Estimated by a model fitted to DFT

Cmcm NbB(010) on F-43m ScPdSb(100) was studied in ML-r2SCAN+rVV10 (remark: this method failed a lab check: work of separation), where its work of separation (WoS) equals 2.82 J m⁻². Within ML-r2SCAN+rVV10, I41/amd YSi2(001) on Pm-3m Ca3PN(110) (remark: this method failed a lab check: work of separation) is found to have a work of separation (WoS) of 1 J m⁻². Within ML-r2SCAN+rVV10, Ti3SiC2(0001) (P63/mmc) on LaSb(100) (Fm-3m) is found to have a work of separation (WoS) of 2.27 J m⁻². C2/m Hf2Te(001) on Pm-3m TiIr3(110) was studied in ML-r2SCAN+rVV10, where its work of separation (WoS) equals 3.2 J m⁻². Within ML-r2SCAN+rVV10, Pd4S(001) (P-421c) on In2O3(100) (Ia-3) (remark: this method failed a lab check: work of separation) is found to have a work of separation (WoS) of 2.36 J m⁻². Within ML-r2SCAN+rVV10, Pt(111) (Fm-3m) on Nb5Te4(100) (I4/m) is found to have a work of separation (WoS) of 1.66 J m⁻². Within ML-r2SCAN+rVV10, the Cr(110)/Ta2B(101) interface (remark: this method has passed no lab check, and failed one on pairs that react) is found to have an interfacial cleavage energy of 4.33 J m⁻². Within ML-r2SCAN+rVV10, AuSn(10-11) (P63/mmc) on LaMg2(100) (Fd-3m) is found to have a work of separation (WoS) of 2.68 J m⁻². Within ML-r2SCAN+rVV10, LaSb(100) (Fm-3m) on Li(110) (Im-3m) is found to have a work of separation (WoS) of 1.06 J m⁻². Within ML-r2SCAN+rVV10, Ag2F(01-11) (P-3m1) on Mo(100) (Im-3m) is found to have a work of separation (WoS) of 2.97 J m⁻². Ti3B4(001) (Immm) on AuSn(0001) (P63/mmc) was studied in ML-r2SCAN+rVV10, where its work of separation (WoS) equals 3.13 J m⁻². Within ML-r2SCAN+rVV10, GeTe(100) (Fm-3m) on BiPO4(10-10) (P3121) is found to have a work of separation (WoS) of 0.37 J m⁻². Within ML-r2SCAN+rVV10, AlTi4N3(0001) (P63/mmc) on V(110) (Im-3m) is found to have a work of separation (WoS) of 5.01 J m⁻². Within ML-r2SCAN+rVV10, ZrRu(100) (Pm-3m) on BaNiF6(10-10) (R-3m) (remark: this method failed a lab check: work of separation) is found to have a work of separation (WoS) of 5.78 J m⁻². the Sb(0001)/graphite-structured C(0001) interface was studied in ML-r2SCAN+rVV10 (remark: this method failed its lab check), where its interfacial cleavage energy equals 0.25 J m⁻². V3S(100) (I-42m) on Na4OI2(001) (I4/mmm) was studied in ML-r2SCAN+rVV10 (remark: this method failed a lab check: work of separation), where its work of separation (WoS) equals 0.76 J m⁻². NaHoS2(10-14) (R-3m) on ZnSnAs2(110) (I-42d) was studied in ML-r2SCAN+rVV10, where its work of separation (WoS) equals 0.58 J m⁻². SmRh(110) (Pm-3m) on Fe2B(001) (I4/mcm) was studied in ML-r2SCAN+rVV10, where its work of separation (WoS) equals 3.59 J m⁻². YCu5(0001) (P6/mmm) on CoGa3(001) (P42/mnm) was studied in ML-r2SCAN+rVV10, where its work of separation (WoS) equals 2.9 J m⁻². Pm-3n Nb3Te(110) on Pnma GaO2H(100) was studied in ML-r2SCAN+rVV10 (remark: this method failed a lab check: work of separation), where its work of separation (WoS) equals 1.62 J m⁻². Within ML-r2SCAN+rVV10, P-6m2 NbN(10-10) on Pm-3m HoTl(100) is found to have a work of separation (WoS) of 3.21 J m⁻². Within ML-r2SCAN+rVV10, P6/mmm LaGa2(0001) on C2/m NbTe2(20-1) is found to have a work of separation (WoS) of 1.91 J m⁻². Within ML-r2SCAN+rVV10, CoSn(0001) (P6/mmm) on C(111) (Fd-3m) (remark: this method failed a lab check: work of separation) is found to have a work of separation (WoS) of 5.04 J m⁻². Within ML-r2SCAN+rVV10, Nb2AlC(0001) (P63/mmc) on SrNbO3(100) (Pnma) is found to have a work of separation (WoS) of 2.61 J m⁻². FeAl3Si2(001) (Pbcn) on Au(100) (Fm-3m) was studied in ML-r2SCAN+rVV10, where its work of separation (WoS) equals 3.55 J m⁻². W(110) (Im-3m) on YSe(100) (Fm-3m) was studied in ML-r2SCAN+rVV10, where its work of separation (WoS) equals 1.93 J m⁻². Within ML-r2SCAN+rVV10, NbRu(101) (P4/mmm) on HfRu(100) (Pm-3m) is found to have a work of separation (WoS) of 5.02 J m⁻². V2AlC(0001) (P63/mmc) on Li2ZrF6(10-11) (P-31m) was studied in ML-r2SCAN+rVV10 (remark: this method failed a lab check: work of separation), where its work of separation (WoS) equals 0.54 J m⁻². Pnnm CuSe2(010) on Fd-3m Ti2C(111) was studied in ML-r2SCAN+rVV10, where its work of separation (WoS) equals 4.18 J m⁻². Within ML-r2SCAN+rVV10, NbB(001) (Cmcm) on Ta(100) (Im-3m) is found to have a work of separation (WoS) of 4.8 J m⁻². NbAs(001) (I41md) on CdCN2(11-20) (R-3m) was studied in ML-r2SCAN+rVV10 (remark: this method failed a lab check: work of separation), where its work of separation (WoS) equals 2.25 J m⁻². Within ML-r2SCAN+rVV10, HoS(100) (Fm-3m) on Ca4P2O(001) (I4/mmm) (remark: this method failed a lab check: work of separation) is found to have a work of separation (WoS) of 0.86 J m⁻².